Estimates for ideal, clean interfaces

| Compound | Theory | Remark | W_sep [J/m^2] |
|---|---|---|---|
| tantalum nitride (10-10) [P-6m2]/monoclinic tantalum triselenide (001) interface | ML-predicted r2SCAN+rVV10 | - | 0.43 |
| β-WP2 (021)/fcc cobalt (111) interface | ML-predicted r2SCAN+rVV10 | - | 3.2 |
| cubic potassium oxide (110)/tetragonal gold(I) iodide (001) interface | ML-predicted r2SCAN+rVV10 | - | 0.49 |
| I4/mmm MoSi2(110) on P-3m1 BaMg2P2(0001) | ML-predicted r2SCAN+rVV10 | this method failed a lab check: work of separation | 1.66 |
| cubic magnesium aluminate (110)/cubic copper niobium sulfide (110) interface | ML-predicted r2SCAN+rVV10 | - | 1.25 |
| tetragonal Hf2Ge (112)/trigonal SrMg2N2 (0001) interface | ML-predicted r2SCAN+rVV10 | this method failed a lab check: work of separation | 2.12 |
| antiperovskite Ti3AlN (100)/tetragonal strontium peroxide (001) interface | ML-predicted r2SCAN+rVV10 | this method failed a lab check: work of separation | 6.45 |
| hexagonal niobium gallium carbide (0001)/tetragonal dinickel boride (110) interface | ML-predicted r2SCAN+rVV10 | - | 5.03 |
| film of zirconium (0001) on lead(II) oxide (001) (litharge structure) | ML-predicted r2SCAN+rVV10 | this method failed a lab check: a work of adhesion's change between two substrates | 0.94 |
| RuAl(110) on TiO2(001) (anatase structure) | ML-predicted r2SCAN+rVV10 | this method failed a lab check: a work of adhesion's change between two substrates | 1.57 |
| monoclinic hafnium tritelluride (001)/cubic BaMoO3 (110) interface | ML-predicted r2SCAN+rVV10 | - | 0.68 |
| film of copper (111) on VSi-terminated trivanadium silicide (001) (A15 structure) | ML-predicted r2SCAN+rVV10 | this method has passed no lab check, and failed one on pairs that react | 3.62 |